Estimated by a model fitted to DFT

When nitrogen hopping via vacancies in HfO2 [Pca21] (polar orthorhombic, on O's site, paired with a vacancy of O, charge +1) is calculated with ML-estimated r2SCAN, the migration barrier is 1.24 eV.
When interstitial H diffusion in SiO2 [P3221] (α-quartz, charge -1) is calculated with estimated r2SCAN, the long-range migration barrier is 0.83 eV.
We ran ML-estimated r2SCAN on Cl(O) diffusing via V(O) with charge -1 in MgO [Fm-3m] (rock-salt) and found that its migration enthalpy is 5.27 eV.
We ran surrogate r2SCAN on P_Se + V_Se complex carrying total charge +1 in ZnSe [F-43m] (zinc-blende) and found that its hopping barrier for long-range diffusion is 1.67 eV.